Neural-network predictions for possibly hypothetical materials (not simulated directly).

* amorphous Ge33Si21S46: ML-r²SCAN+D3 (remark: a learned potential made the glass) predicted electronic band gap ignoring tail states 1.72 eV
* glassy Ge22Si18S60: ML-HSE06 (remark: a learned potential made the glass) predicted electronic band gap ignoring tail states 2.94 eV
* amorphous Si12Ga88: ML-HSE06 (remark: a learned potential made the glass) predicted electronic band gap ignoring tail states 2.03 eV
* glassy 32.5Ta2O5–42.4SiO2–25.2TiO2 (mol%): ML-r2SCAN (remark: a learned potential made the glass) predicted band gap Eg including band-tail states 3.41 eV
* glassy Al0.55Si0.37Sr0.08O1.322N0.215: ML-HSE06 (remark: a learned potential made the glass) predicted band gap Eg including band-tail states 4.56 eV
* glassy Si18Ga11Se71: ML-HSE06 (remark: a learned potential made the glass) predicted electronic band gap ignoring tail states 2.39 eV
* glassy Ge41Ga17S30Te12: ML-r²SCAN+D3 (remark: a learned potential made the glass) predicted electronic band gap ignoring tail states 1.40 eV
* amorphous As25Sb15S60: ML-HSE06 (remark: a learned potential made the glass) predicted electronic band gap ignoring tail states 2.48 eV
* glassy As55Sb45: ML-r²SCAN+D3 (remark: a learned potential made the glass) predicted electronic band gap ignoring tail states 1.11 eV
* glassy Sb9Se7S84: ML-HSE06 (remark: a learned potential made the glass) predicted electronic band gap ignoring tail states 2.62 eV
* glassy Si0.41Sr0.34Al0.16Ti0.09O0.891N0.459: ML-r2SCAN (remark: a learned potential made the glass) predicted band gap Eg including band-tail states 2.60 eV
* glassy Si0.67Ti0.33ON0.667: ML-HSE06 (remark: a learned potential made the glass) predicted band gap Eg including band-tail states 2.94 eV